- Lu₂Ga₄O₉ (P3̄c1): ML-HSE06 electronic permittivity 3.91